## Mg3TiY4 (P4/mmm)
ML-DFT (r2SCAN) results
estimated energy band gap: 0.0 eV

## AlBa3O9Sn2 (P-3m1)
ML-DFT (r2SCAN) results
estimated energy band gap: 0.0 eV

## B3Ca3MnRe4Tc (P63/mmc)
ML-DFT (r2SCAN) results
estimated energy band gap: 0.0 eV

## Ca5Ag9Sb5Au6 (C2)
ML-r²SCAN+rVV10 results
estimated energy band gap: 0.0 eV

## Co6FeRu (P-6m2)
ML-DFT (r2SCAN) results
estimated energy band gap: 0.0 eV

## CaS2Te2Tl2 (R-3m)
ML-r²SCAN+rVV10 results
estimated energy band gap: 0.7 eV

## BiCeK2Se4 (P2/m)
ML-r²SCAN+rVV10 results
estimated energy band gap: 0.7 eV

## Hf5Si3 (Pnma)
ML-DFT (r2SCAN) results
estimated energy band gap: 0.0 eV